Learned estimates of DFT results for materials that may not exist:

AgBiZrS4 (space group Imma) by ML-r²SCAN → hole polaron effective mass 0.6 mₑ